ML-r²SCAN+U predicts that the (001) surface of CrMoO4F (P4/nmm) (from the bulk band edges) has an electron affinity χ of 4.90 eV.

ML-r²SCAN+rVV10 gives the (001) surface of MgTe (Pnma) (from the bulk band edges) an electron affinity χ of 3.28 eV.

ML-r2SCAN predicts that a (0 0 1)-oriented surface of barium gadolinium tantalate (P2_1/c) (from the bulk band edges) has an electron affinity χ of 0.51 eV.

ML-HSE06 gives a (0 0 1)-oriented surface of Lu2Pb2O7 (lutetium lead oxide) (C2/m) (from the bulk band edges) an electron affinity χ of 4.92 eV.

ML-r2SCAN predicts that a (1 2 1)-oriented surface of Y2MgS4 (yttrium magnesium sulfide) (Pnma) (from the bulk band edges) has an electron affinity χ of 3.61 eV.

ML-HSE06 predicts that a (1 0 0)-oriented surface of Li6Be8O11 (lithium beryllium oxide) (P-1) (from the bulk band edges) has an electron affinity χ of -0.73 eV.

ML-HSE06 gives a (0 1 0)-oriented surface of C10H8ClN (Pca2_1) (from the bulk band edges) an electron affinity χ of 2.32 eV.

ML-HSE06 gives a (0 0 1)-oriented surface of BaBi2S4 (barium bismuth sulfide) (Pnma) (from the bulk band edges) an electron affinity χ of 3.93 eV.

ML-r²SCAN+rVV10 predicts that a (1 1 0)-oriented surface of ordered Mg0.5Hg0.5Te (I-42d) (from the bulk band edges) has an electron affinity χ of 4.37 eV.

ML-HSE06 predicts that a (1 0 0)-oriented surface of sodium tetrasilicate (P-42_1m) (from the bulk band edges) has an electron affinity χ of 1.51 eV.

ML-HSE06 gives the (001) surface of RbPmSiS4 (P21) (from the bulk band edges) (remark: 4f levels left out) an electron affinity χ of 0.83 eV.

ML-HSE06 gives a (0 1 0)-oriented surface of CaCdSe2 (calcium cadmium selenide) (Pmn2_1) (from the bulk band edges) an electron affinity χ of 3.59 eV.

ML-HSE06 predicts that the (101) surface of NaMgSb (Pnma) (from the bulk band edges) has an electron affinity χ of 2.11 eV.

ML-HSE06 gives a (1 0 0)-oriented surface of Sr2Sn3O8 (strontium tin oxide) (C2/m) (from the bulk band edges) an electron affinity χ of 0.22 eV.

ML-r2SCAN predicts that a (0001)-oriented surface of strontium nitride (R-3c) (from the bulk band edges) has an electron affinity χ of 1.81 eV.

ML-HSE06 gives a (0 1 0)-oriented surface of B1 O4 Ta1 (C2/m) (from the bulk band edges) an electron affinity χ of 3.17 eV.

ML-r2SCAN predicts that a (10-11)-oriented surface of Ba2CaO3 (barium calcium oxide) (P-3m1) (from the bulk band edges) has an electron affinity χ of 0.57 eV.

ML-r²SCAN+rVV10 predicts that the (11-1) surface of Cs3BAs2 (C2/c) (from the bulk band edges) has an electron affinity χ of 1.02 eV.

ML-r2SCAN predicts that the (11-1) surface of CsEuMo2O8 (P2/c) (from the bulk band edges) has an electron affinity χ of 6.08 eV.

ML-HSE06 predicts that a (1 0 1)-oriented surface of DyAgTe2 (dysprosium silver telluride) (P-42_1m) (from the bulk band edges) (remark: 4f levels left out) has an electron affinity χ of 3.97 eV.

ML-HSE06 gives a (1 0 3)-oriented surface of Ba8 Ge7 Hf1 O24 (I4mm) (from the bulk band edges) an electron affinity χ of 3.22 eV.

ML-HSE06 predicts that a (0 1 0)-oriented surface of ordered Mg0.5Zn0.5Te (Cm) (from the bulk band edges) has an electron affinity χ of 3.29 eV.

ML-r²SCAN+U+rVV10 predicts that a (0 0 1)-oriented surface of MnGaF3 (manganese gallium fluoride) (P-1) (from the bulk band edges) has an electron affinity χ of 2.95 eV.

ML-HSE06 gives the (110) surface of CoSnF6 (P-1) (from the bulk band edges) an electron affinity χ of 5.15 eV.

ML-HSE06 predicts that the (102) surface of HfTi2Pd4Sb4 (I-42m) (from the bulk band edges) has an electron affinity χ of 3.72 eV.

ML-r²SCAN+rVV10 gives a (1 1 0)-oriented surface of Rb2ZnSnSe4 (rubidium zinc tin selenide) (I-42m) (from the bulk band edges) an electron affinity χ of 1.50 eV.

ML-HSE06 predicts that a (0 0 1)-oriented surface of magnesium thiocyanate (C2/c) (from the bulk band edges) has an electron affinity χ of 2.78 eV.

ML-r2SCAN predicts that a (01-13)-oriented surface of Cd1 P2 S12 Zn6 (P3m1) (from the bulk band edges) has an electron affinity χ of 3.94 eV.

ML-r2SCAN gives a (10-10)-oriented surface of Rh3MnGaSe7 (rhodium manganese gallium selenide) (P6_3) (from the bulk band edges) an electron affinity χ of 4.82 eV.

ML-r2SCAN predicts that a (11-20)-oriented surface of barium cyanamide (R-3m) (from the bulk band edges) has an electron affinity χ of 0.97 eV.

ML-HSE06 predicts that a (32-51)-oriented surface of Ba1 O12 Rb2 Si2 Te2 (R-3) (from the bulk band edges) has an electron affinity χ of 2.45 eV.

ML-r2SCAN gives a (1 1 1)-oriented surface of Ag2 Mg1 Po1 S3 Se1 (Cm) (from the bulk band edges) an electron affinity χ of 4.73 eV.